Surrogate-model predictions

Fm-3m Cu(110) on P-3m1 TiSe2(0001) was studied in ML-r2SCAN+rVV10, where its ideal work of separation (W<sub>sep</sub>) equals 1.4 J m⁻². Within ML-r2SCAN+rVV10, Fe<sub>3</sub>C(110) grown on CaMg<sub>2</sub>Sb<sub>2</sub>(0001) (remark: this method failed a lab check: work of separation) is found to have an ideal work of separation (W<sub>sep</sub>) of 1.6 J m⁻². WSe<sub>2</sub>(0001) grown on Ba<sub>2</sub>MgWO<sub>6</sub>(111) was studied in ML-r2SCAN+rVV10, where its ideal work of separation (W<sub>sep</sub>) equals 0.5 J m⁻². the TiN(001)/4H-structured SiC(11−20) interface was studied in ML-r2SCAN+rVV10 (remark: this method failed its lab check), where its separation work equals 2.1 J m⁻². AcH<sub>2</sub>(111) grown on Sc<sub>3</sub>InN(111) was studied in ML-r2SCAN+rVV10, where its ideal work of separation (W<sub>sep</sub>) equals 1.7 J m⁻². Within ML-r2SCAN+rVV10, Cmcm TiSi2(010) on Fm-3m CaS(100) (remark: this method failed a lab check: work of separation) is found to have an ideal work of separation (W<sub>sep</sub>) of 0.9 J m⁻². InSbS<sub>3</sub>(001) grown on Na<sub>2</sub>S(111) was studied in ML-r2SCAN+rVV10, where its ideal work of separation (W<sub>sep</sub>) equals 0.4 J m⁻². Within ML-r2SCAN+rVV10, SrAg<sub>5</sub>(0001) grown on NaBiO<sub>3</sub>(0001) (remark: this method failed a lab check: work of separation) is found to have an ideal work of separation (W<sub>sep</sub>) of 2.5 J m⁻². Ta<sub>2</sub>Ni(211) grown on V<sub>3</sub>B<sub>2</sub>(110) was studied in ML-r2SCAN+rVV10, where its ideal work of separation (W<sub>sep</sub>) equals 6.2 J m⁻². Within ML-r2SCAN+rVV10, P63/mmc Ti2AlC(0001) on P63/mmc Cr2AlC(0001) is found to have an ideal work of separation (W<sub>sep</sub>) of 5 J m⁻². Within ML-r2SCAN+rVV10, MgCl<sub>2</sub>(0001) grown on Pr<sub>2</sub>O<sub>2</sub>Te(101) is found to have an ideal work of separation (W<sub>sep</sub>) of 0.2 J m⁻². Within ML-r2SCAN+rVV10, Rh<sub>2</sub>P(100) grown on cubic ZrO<sub>2</sub>(110) (remark: this method failed a lab check: work of separation) is found to have an ideal work of separation (W<sub>sep</sub>) of 1.9 J m⁻². Within ML-r2SCAN+rVV10, YSb(100) grown on Li(100) is found to have an ideal work of separation (W<sub>sep</sub>) of 1 J m⁻². Within ML-r2SCAN+rVV10, Fd-3m PrMg2(111) on P-3m1 CaMg2Sb2(0001) (remark: this method failed a lab check: work of separation) is found to have an ideal work of separation (W<sub>sep</sub>) of 1.2 J m⁻². Cmcm TaB(111) on I4/mmm Gd2BiO2(001) was studied in ML-r2SCAN+rVV10, where its ideal work of separation (W<sub>sep</sub>) equals 2.7 J m⁻².